Estimates, from a fitted model

ML-estimated thermal conductivity κ [W/(m K)]
Cd<sub>0.15</sub>Hg<sub>0.85</sub>Te | 0.9
CsTl<sub>5</sub>Te<sub>3</sub> | 0.35
KAuS2 | 1.2
GaAs<sub>0.7</sub>N<sub>0.3</sub> [F-43m] | 10
ScGeSe<sub>3</sub> | 2.8
Eu<sub>5</sub>Al<sub>2</sub>Bi<sub>6</sub> | 1.1
BaIn<sub>2</sub>SiSe<sub>6</sub> | 0.54
WSnCo | 7.7
PtBr2 | 3.8
BiSbS<sub>3</sub> | 0.79
SeFe<sub>6</sub>Cu<sub>4</sub>O<sub>12</sub> | 3.2
In2S5 | 1.4
Ca2.85Fe0.15Al2Si3O12H0.28 | 5.6
Na<sub>5</sub>B<sub>2</sub>H<sub>11</sub> | 2.4
EuSbNi | 9
Cd<sub>0.86</sub>Zn<sub>0.14</sub>Te [F-43m] | 2.5
LiGa<sub>6</sub>Ag<sub>3</sub>O<sub>11</sub> | 3.1
TbYO3 | 3.1
Ti<sub>0.9264</sub>Sn<sub>0.0806</sub>S<sub>2</sub> | 3.9
Al5AgSe8 | 1.5
Ca4.99Nd0.01P3Rb12F | 0.70
ordered Rb<sub>0.5</sub>Na<sub>0.5</sub>H | 2.5
TlAg<sub>3</sub>SnS<sub>4</sub> | 0.25
Ag8SnTe6 | 0.27